Rough figures, taken from calculations and perturbed at random.

In the case of Re migration by the vacancy mechanism in Ni (Fm-3m, fcc, on Ni's site, paired with a vacancy of Ni), the migration barrier (in all three dimensions) from approximate DFT (r2SCAN) is 1.9 eV.
For a system consisting of Pd hopping between interstitial positions in hexagonal La2O3 (P-3m1, #164, q=+2), the approximate hybrid DFT (HSE06) migration barrier (within the (0 0 1) plane) is 1.50 eV.
Approximate hybrid DFT (HSE06) | diffusion of O-site S via O vacancies in zircon-type ZrSiO4 (I41/amd, #141, q=0) (remark: At the highest saddle the closed shell isn't the lowest electronic state) | migration barrier (in all three dimensions) | about 4.16 eV
Based on approximate DFT (r2SCAN), the migration barrier (in all three dimensions) for Mo hopping between interstitial positions in diamond-cubic Ge (Fd-3m, #227, q=+1, unpaired electrons: 1) (remark: The search reached its limit of time before it had tried every likely hop, so a lower path is likelier than usual; The program warned of excitonic_instability at the lowest form or on the highest hop, so an electronic state may not be the lowest; If the spin changes on the way, to 3 unpaired electrons, the barrier in r2SCAN could be as low as 0.68 eV; If the spin changes on the way, to 5 unpaired electrons, the barrier in r2SCAN in the smaller cell could be as low as 0.83 eV) is estimated at 0.8 eV.
Using approximate DFT (r2SCAN), we find that the migration barrier (in all three dimensions) for Ga hopping between interstitial positions in cuprite Cu2O (Pn-3m, #224, q=+1) is about 0.46 eV.
Note that the approximate hybrid DFT (HSE06) migration barrier (along [0 1 0]) for Sb hopping between interstitial positions in orthorhombic YF3 (Pnma, #62, q=+3) is about 1.15 eV.
The short answer is that the approximate DFT (r2SCAN) migration barrier (in all three dimensions) for Cr migration by the interstitial mechanism in GaP (F-43m, zinc-blende, charge +1, unpaired electrons: 5) is about 0.9 eV.
According to approximate hybrid DFT (HSE06), the migration barrier (in all three dimensions) for vanadium hopping between interstitial positions in zinc-blende GaAs (F-43m, #216, q=+2, unpaired electrons: 3) equals about 1.63 eV.
For diffusion of O-site Cl via O vacancies in rutile TiO2 (P42/mnm, #136, q=+3), the approximate hybrid DFT (HSE06) migration barrier (in all three dimensions) is 1.69 eV.
Our approximate DFT (r2SCAN) estimate of the migration barrier (within the (0 0 1) plane) for Co migration by the interstitial mechanism in La2O3 (P-3m1, hexagonal, charge +1, unpaired electrons: 2) is 0.38 eV.
Using approximate DFT (r2SCAN), we find that the migration barrier (in all three dimensions) for Pd hopping between interstitial positions in bixbyite In2O3 (Ia-3, #206, q=+2, unpaired electrons: 2) (remark: The lowest form's or the saddle's largest moves, in the smaller cell and then in HSE06, add up to over 0.8 Å, so HSE06's value is less sure; If the spin changes on the way, to 0 unpaired electrons, the barrier in r2SCAN could be as low as 1.35 eV; If the spin changes on the way, to 0 unpaired electrons, the barrier in HSE06 could be as low as 1.25 eV) is about 1.8 eV.
For vanadium migration by the interstitial mechanism in Al2O3 (C2/m, θ-phase, charge +3, unpaired electrons: 2), the approximate hybrid DFT (HSE06) migration barrier (along [0 1 0]) is about 0.8 eV.
According to approximate DFT (r2SCAN), the migration barrier (in all three dimensions) for In hopping between interstitial positions in zinc-blende CdTe (F-43m, #216, q=+3) (remark: In r2SCAN a form with the displaced host atom further from the guest, or the host further rearranged, lies up to 0.6 eV below the lowest compact form) equals about 0.77 eV.
